Estimated by a model fitted to DFT

| Formula | Method | Remark | Result |
|---|---|---|---|
| cubic NbN(100)/tetragonal ZnGeAs2(110) | surrogate r²SCAN+rVV10 | this method failed a lab check: work of separation | separation work 1.3 J/m² |
| Fm-3m Fe3Si(100) on Fm-3m Al(110) | surrogate r²SCAN+rVV10 | - | separation work 3.75 J/m² |
| orthorhombic NiB(010)/hexagonal Ti3Al(0001) | surrogate r²SCAN+rVV10 | - | separation work 3.96 J/m² |
| P6/mmm TiB2(10-12) on P4/mmm FePt(100) | surrogate r²SCAN+rVV10 | - | separation work 4.2 J/m² |
| P6/mmm ScB2(11-20) on P-62m TaN(10-11) | surrogate r²SCAN+rVV10 | - | separation work 3.71 J/m² |
| tetragonal CuInTe2(110)/cubic HfPdSn(110) | surrogate r²SCAN+rVV10 | - | separation work 2.06 J/m² |
| cubic NbN(100)/cubic HfRu(100) | surrogate r²SCAN+rVV10 | - | separation work 5.07 J/m² |
| orthorhombic Cu3Al(100)/monoclinic NbAs2(20-1) | surrogate r²SCAN+rVV10 | - | separation work 2.41 J/m² |
| Ir(001) on Nb2O5(110) (B-type pentoxide structure) | surrogate r²SCAN+rVV10 | this method failed a lab check: a work of adhesion's change between two substrates | ideal work of separation (W_sep) 1.39 J/m² |
| orthorhombic NbB(010)/cubic Bi2Ir2O7(100) | surrogate r²SCAN+rVV10 | - | separation work 4.21 J/m² |
| cubic Pt(111)/cubic ScNi2(110) | surrogate r²SCAN+rVV10 | - | separation work 4.82 J/m² |
| cubic Ca(111)/tetragonal AgAlSe2(110) | surrogate r²SCAN+rVV10 | this method failed a lab check: work of separation | separation work 1.52 J/m² |
| cubic Cu3VS4(110)/cubic Li2Se(110) | surrogate r²SCAN+rVV10 | - | separation work 0.82 J/m² |
| cubic TaN(100)/cubic ScNi2(100) | surrogate r²SCAN+rVV10 | - | separation work 2.42 J/m² |
| rhombohedral Ni3S2(10-11)/cubic TiRu(100) | surrogate r²SCAN+rVV10 | - | separation work 3.66 J/m² |
| hexagonal Zr5Si3(10-11)/hexagonal Ta4AlC3(0001) | surrogate r²SCAN+rVV10 | - | separation work 3.68 J/m² |